Q: What does ML-r²SCAN+rVV10 with HSE06 band edges give for the CuZn(110)/1L MoSi2N4 contact (remark: this method failed a lab check)?
A: The Schottky barrier to the conduction band is 0.86 eV.

Q: What does ML-r²SCAN+rVV10 with HSE06 band edges give for the Ru(10-10)/1L PtS2 contact (remark: this method failed a lab check)?
A: The Schottky barrier to the conduction band is 1.60 eV.

Q: What does ML-r²SCAN+rVV10 with HSE06 band edges give for the Ta2Se/1L HfSe2 contact (remark: this method failed a lab check)?
A: The Schottky barrier to the conduction band is 0.18 eV.

Task: estimate the ML-r²SCAN+rVV10 with HSE06 band edges result for the ZrSiTe/1L ZrNCl contact (remark: this method failed a lab check).
Answer: Schottky barrier to the conduction band 0.34 eV

Q: What does ML-r²SCAN+rVV10 with HSE06 band edges give for the As(0001)/1L ZrS2 contact (remark: this method failed a lab check)?
A: The Schottky barrier to the conduction band is 0.26 eV.

Task: estimate the ML-r²SCAN+rVV10 with HSE06 band edges result for the VN(100)/1L MoS2 contact (remark: this method failed a lab check).
Answer: Schottky barrier to the conduction band 0.22 eV

Task: estimate the ML-r²SCAN+rVV10 with HSE06 band edges result for monolayer GeS on NbS2 (remark: this method failed a lab check).
Answer: Schottky barrier to the conduction band 2.21 eV

Q: What does ML-r²SCAN+rVV10 with HSE06 band edges give for the Pt(111)/1L antimonene contact (remark: this method failed a lab check)?
A: The Schottky barrier to the conduction band is 0.98 eV.

Q: What does ML-r²SCAN+rVV10 with HSE06 band edges give for monolayer WS2 on VN(100) (remark: this method failed a lab check)?
A: The Schottky barrier to the conduction band is 0.30 eV.

Task: estimate the ML-r²SCAN+rVV10 with HSE06 band edges result for monolayer TiS3 on Pt3Sn(111) (remark: this method failed a lab check).
Answer: Schottky barrier to the conduction band 0.21 eV

Q: What does ML-r²SCAN+rVV10 with HSE06 band edges give for the Au(100)/1L ZrS2 contact (remark: this method failed a lab check)?
A: The Schottky barrier to the conduction band is 0.36 eV.

Task: estimate the ML-r²SCAN+rVV10 with HSE06 band edges result for the Mo(110)/1L InSe contact (remark: this method failed a lab check).
Answer: Schottky barrier to the conduction band 1.00 eV

Q: What does ML-r²SCAN+rVV10 with HSE06 band edges give for the Tl(0001)/1L MoS2 contact (remark: this method failed a lab check)?
A: The Schottky barrier to the conduction band is 0.22 eV.

Task: estimate the ML-r²SCAN+rVV10 with HSE06 band edges result for monolayer ZrNCl on W(110) (remark: this method failed a lab check).
Answer: Schottky barrier to the conduction band 0.08 eV

Q: What does ML-r²SCAN+rVV10 with HSE06 band edges give for monolayer PdSe2 on Ni(111) (remark: this method failed a lab check)?
A: The Schottky barrier to the conduction band is 1.03 eV.

Task: estimate the ML-r²SCAN+rVV10 with HSE06 band edges result for the W(110)/1L Bi2Te3 contact (remark: this method failed a lab check).
Answer: Schottky barrier to the conduction band -0.61 eV